Values estimated by a neural network for possibly hypothetical materials

ML-DFT (r2SCAN) gives CuScGeS3 (Cmcm) an effective mass (holes) of 0.84 m₀.
ML-DFT (r2SCAN) gives Zn3In2O6 (R3m) an effective mass (holes) of 2.63 m₀.
ML-DFT (r2SCAN) predicts that RbGd(CdO4)2·H2O (P21/c) has an effective mass (holes) of 7.3 m₀.
ML-r2SCAN+U+rVV10 predicts that KSr2Fe6I4Br20 (P-4) has an effective mass (holes) of 7.3 m₀.
ML-r2SCAN+U predicts that Y2MnSbO7 (Imma) has an effective mass (holes) of 1.80 m₀.
ML-DFT (r2SCAN) predicts that NbNiGa (F-43m) has an effective mass (holes) of 0.74 m₀.
ML-r2SCAN+U predicts that Ag3SO2F18 (R-3) has an effective mass (holes) of 3.9 m₀.
ML-DFT (r2SCAN) predicts that KGeO(PO4) (Pna21) has an effective mass (holes) of 5.4 m₀.
ML-DFT (r2SCAN) gives MgB2S4 (Pnma) an effective mass (holes) of 1.23 m₀.
ML-r2SCAN+rVV10 gives K3ScCr2Se6 (C2/m) an effective mass (holes) of 1.22 m₀.
ML-DFT (r2SCAN) predicts that CuZnTi(AsO4)3 (R3c) has an effective mass (holes) of 3.08 m₀.
ML-DFT (r2SCAN) predicts that Bi2OTe2 (P4/nmm) has an effective mass (holes) of 0.225 m₀.
ML-DFT (r2SCAN) gives NaIrB14 (P2/c) an effective mass (holes) of 0.81 m₀.
ML-HSE06 with spin-orbit coupling where it matters, averaged at 300 K, over all directions predicts that AcBi12Sc11O36 (P1) (carriers: holes) has an average effective mass of holes with the HSE06 hybrid functional of 3.7 m₀.
ML-r2SCAN+rVV10 predicts that C4H6FO6Tb (C2/m) has an effective mass (holes) of 5.5 m₀.
ML-DFT (r2SCAN) predicts that ZrAuRuO6 (C2/c) has an effective mass (holes) of 2.94 m₀.
ML-DFT (r2SCAN) gives C14H19N (P-1) an effective mass (holes) of 8.7 m₀.
ML-r2SCAN+rVV10 predicts that ZnGaAlSe4 (I-4) has an effective mass (holes) of 0.88 m₀.
ML-DFT (r2SCAN) predicts that NaAcFeH6 (P3m1) has an effective mass (holes) of 16.1 m₀.
ML-r2SCAN+rVV10 predicts that C4H12Cl2PdS2 (P21/c) has an effective mass (holes) of 9.2 m₀.
ML-DFT (r2SCAN) predicts that Bi4Br9F3 (P-1) has an effective mass (holes) of 3.6 m₀.
ML-DFT (r2SCAN) predicts that colemanite (CaB3O4(OH)3·H2O) has an effective mass (holes) of 11.8 m₀.
ML-r2SCAN+U predicts that Cu2CoCr2O6 (P21) has an effective mass (holes) of 7.0 m₀.
ML-r2SCAN, averaged at 300 K, over all directions predicts that C10H18N4O2 (P21212) has a mean hole effective mass mh* of 9.3 m₀.